Output of a DFT surrogate (not simulated directly):

With an ML model of a dielectric-dependent hybrid + spin-orbit coupling, we obtain for KTaO$_{3}$/SrHf$_{0.5}$Ge$_{0.5}$O$_{3}$, strained to K$_{0.5}$Na$_{0.5}$NbO$_{3}$ (001) (remark: this method failed a lab check) a valence band offset (first layer relative to the second layer) of 0.16 eV.